Rough figures, taken from calculations and perturbed at random.

For the AlAs/In0.5Al0.5As0.6875P0.3125 heterojunction, strained to GaAs (001), approximate HSE06 + spin-orbit coupling gives the valence-band edge of the first layer above that of the second layer as -0.3 eV.
Estimated upper limit of the migration energy within the (1 0 0) plane for migration of the germanium interstitial in β-Ga2O3 (charge state +2) (approximate r²SCAN): about 2.3 eV.
Result for Mg on B's site next to O on N's site in BN (F-43m), approximate PBE0 level, binding energy of the complex ((Mg_B–O_N)× formed from Mg_B′ + O_N•, positive if bound): about 1.8 eV.
Entry for a complex of germanium replacing zirconium and aluminum replacing zirconium in baddeleyite (ZrO2): approximate HSE06 binding energy of the complex (neutral defects, positive if bound) = 0.58 eV.
As for a complex of a vacancy on the oxygen sublattice and yttrium replacing titanium in anatase TiO2 (remark: Y_Ti–v_O(+1) is lower with its parts further apart), the minimum computed energy of the pair at 3.87 Å relative to the pair at its shortest separation (total charge +1) with approximate r²SCAN comes out at about 0.61 eV.
The short answer is that the approximate r2SCAN with HSE06 band edges p-SBH for VRh on Si(001) (remark: this method failed its lab check) is 1.02 eV.
In approximate r²SCAN, the maximum E_saddle among steps that move the dopant associated with migration of the W_Nb–V_Nb pair in bcc Nb is 0.8 eV.
Method: approximate HSE06; property: binding energy of the complex (neutral defects, positive if bound); structure: N on O's site next to P on Si's site in ZrSiO4 (I41/amd); value: about 5.06 eV.
System: a complex of phosphorus replacing nitrogen and lithium replacing gallium in wurtzite GaN (P63mc) (remark: Li_Ga–P_N(+4) can rearrange into a lower defect; Li_Ga–P_N(+4) has rearranged away from the named sites; Li_Ga–P_N can rearrange into a lower defect); functional: approximate HSE06; binding energy of the complex (EF at the VBM, positive if bound): about 5.1 eV.
Applied to a complex of hydrogen in an interstitial position and silicon replacing arsenic in cubic BAs (F-43m), approximate HSE06 gives the binding energy of the complex (neutral defects, positive if bound) as 2.0 eV.
Next is a complex of vanadium replacing silicon and antisite silicon on the carbon sublattice in 4H-SiC (P63mc), where approximate HSE06 puts the binding energy of the complex (neutral defects, positive if bound) at about 0.94 eV.
Note on migration of the W_Ni–V_Ni pair in fcc Ni: solute–vacancy pair binding energy (negative = repulsive) with approximate r²SCAN is about 0.09 eV.
Approximate PBE0 | a complex of tantalum replacing hafnium and magnesium replacing hafnium in monoclinic HfO2 | transition level ε(2-/-) measured from the VBM | 5.64 eV
